Estimates, from a fitted model

Table. ML-estimated volume per atom [Å³].
F4Li2TiGe4O13, 13.4
Fe2Ag4H6O4F, 10.9
DyRhC2, 13.0
Cr2SiO3.9Se0.1, 11.2
Ce0.54La1.46PdIn8, 25
CaFe3As3O12.94N0.06, 12.6
Ni2TaSn, 14.5
Sr4Ti5Sn4O22, 12.8
KBBe2S3F2, 17.6
InAl2Te3, 30
BaPr2CoO5, 15.0
RbBeF3, 16.2
LaMn0.71Nb0.29O3 (P21/c), 13.2
FePd2I20O6N2F8, 27
CuBiF5, 13.5
SmCdMo2O8, 14.1
GaLiNa2Sb2, 25
NaNdV4O12, 14.0
YbSmS3, 22
Na3Sm(AsS4)2, 24
PbZr0.8Ti0.2O3, 14.1
Zr6Nb4Al2CoSn2, 19.5
Rb2Ga4H4O9, 12.5
RbKBi2Se4, 31
MnNbO3, 11.5
CaP, 24
CoVH4ClI3, 20
TeH6C5N4ClO2, 12.3
RbGe3SbO9, 15.1
ScNa2Si2O6F, 12.4
CrGeH6C2NCl2, 13.1
Mg0.08Cd0.92 (P63/mmc), 22